Surrogate-model predictions

ML-predicted hybrid DFT (HSE06) predicts that Ca$_\text{In}$-Y$_\text{In}$ in bixbyite indium sesquioxide (Ia-3) has a binding energy (positive if they attract) (between neutral defects) of 0.09 eV.

surrogate hybrid DFT (HSE06) predicts that B$_\text{Hf}$-Si$_\text{O}$ in ferroelectric orthorhombic hafnium dioxide (remark: shallow levels aren't counted) has a transition level above valence band (-1/-2) of 3.85 eV.

surrogate hybrid DFT (HSE06) gives B$_\text{Y}$-Hf$_\text{Y}$ in cubic yttrium(III) oxide (remark: shallow levels aren't counted) a transition level below conduction band (-1/-2) of 0.21 eV.

estimated hybrid DFT (HSE06) gives Be$_\text{Ga}$-K$_\text{i}$ in monoclinic gallia a binding energy (positive if they attract) (Fermi level at the conduction band's bottom) of 1.05 eV.

surrogate hybrid DFT (HSE06) predicts that Br$_\text{S}$-O$_\text{S}$ in 2H-tungsten disulphide (P6$_{3}$/mmc) has a binding energy (positive if they attract) (between neutral defects) of 0.09 eV.

ML-hybrid DFT (HSE06) gives Co$_\text{i}$-Mn$_\text{i}$ in wurtzite gallium(III) nitride (P6$_{3}$mc) a binding energy (positive if they attract) (Co_i(+1) + Mn_i(0) + e⁻ → Co_i–Mn_i(0)) of 0.64 eV.

ML-estimated hybrid DFT (HSE06) gives F$_\text{C}$-O$_\text{C}$ in 4H-silicon carbide (P6$_{3}$mc) (remark: shallow levels aren't counted) a transition level above valence band (0/-1) of 2.87 eV.

estimated hybrid DFT (HSE06) predicts that Nb$_\text{Ga}$-Si$_\text{Ga}$ in IGZO (P2/m) (compositionally ordered alloy) has a binding energy (positive if they attract) (Nb_Ga(+2) + Si_Ga(+1) → Nb_Ga–Si_Ga(+3)) of -0.42 eV.

ML-predicted hybrid DFT (HSE06) predicts that V$_\text{Ge}$-Si$_\text{i}$ in zinc-blende Si$_{0.5}$Ge$_{0.5}$ (compositionally ordered alloy) (remark: shallow levels aren't counted) has a transition level above valence band (+1/0) of 0.31 eV.

ML-predicted hybrid DFT (HSE06) gives P$_\text{Al}$-H$_\text{i}$ in corundum (aluminium oxide) a binding energy (positive if they attract) (P_Al(+2) + H_i(+1) → P_Al–H_i(+3)) of -0.55 eV.

estimated hybrid DFT (HSE06) gives Nb$_\text{Cu}$-Cl$_\text{i}$ in dicopper oxide (Pn-3m) a binding energy (positive if they attract) (Fermi level at the conduction band's bottom) of 0.58 eV.

ML-hybrid DFT (HSE06) predicts that Ag$_\text{Zn}$-Ti$_\text{Zn}$ in zinc-blende ZnSe (remark: shallow levels aren't counted) has a transition level above valence band (0/-1) of 1.98 eV.